Approximate values from a learned model

AsIr4Rh9 (P4_2/mmc); ML-DFT (r2SCAN); N(EF) with SOC 1.07 per eV per atom
V10Ga2NiSn2Ru (P2/m); ML-DFT (r2SCAN); N(EF) with SOC 0.70 per eV per atom
Y3PuPd6Pt9 (R3m); ML-DFT (r2SCAN); N(EF) with SOC 0.75 per eV per atom
Ca2PdFe (P-3m1); ML-DFT (r2SCAN); N(EF) with SOC 0.597 per eV per atom
Hf2AlSe (R-3m); ML-DFT (r2SCAN); N(EF) with SOC 0.435 per eV per atom
Y3Hf2Pd3Rh8 (P4/mmm); ML-DFT (r2SCAN); N(EF) with SOC 0.570 per eV per atom
TaNb2Al2V2N (Cmc2_1); ML-DFT (r2SCAN); N(EF) with SOC 0.425 per eV per atom
Li2Ta3Nb3Te3Mo3 (Cm); ML-DFT (r2SCAN); N(EF) with SOC 0.432 per eV per atom